To the reader: each result here is what a machine-learned model estimates the named functional would give, not a calculation or measurement. Some random noise has been added.

The surrogate HSE06 number for the pairing energy (isolated neutral defects minus neutral pair, positive if bound) of C substituting for S and W at an interstitial site in adjacent positions in the bulk 2H-MoS2 lattice is 3.15 eV.
Surrogate r2SCAN+rVV10 predicts the relaxed separation energy per unit area for molybdenum disilicide-type WSi2(001) coated with Cu(111), with F at a dose of 7.3e14 cm^-2 at the boundary (remark: this method has passed no lab check, and failed one on pairs that react) to be about 0.4 J/m2.
Within the surrogate HSE06 approximation, the binding energy for one Al atom in place of a host Ge atom immediately neighbouring an interstitial C atom in SiGe (remark: all defects neutral) takes the value 1.42 eV.
For the defect-pair binding energy (all species neutral, positive for attraction) for the nearest-neighbour pair of a single Sc interstitial and substitutional C on the Si site in SiGe, the surrogate HSE06 value is 0.8 eV.
Within the surrogate r2SCAN approximation, the bulk-to-interface transfer energy (dopant energy at the best interface site minus that in the semiconductor) for one H atom in an interstitial position at the buried interface of NiSi2-covered Ge(111) (remark: an idealized interface) takes the value -0.83 eV.
